These calculated values have been blurred a little, so none is exact

* ferroelectric orthorhombic HfO2, single Al atom replacing Hf immediately neighbouring interstitial H: approximate HSE06 stabilization energy of the pair in Al_Hf(-1) + H_i(+1) → Al_Hf–H_i(0) 0.72 eV
* wurtzite GaN, complex of Be substituting for Ga and a Fe_Ga substitution: approximate HSE06 binding energy of the neutral pair 0.24 eV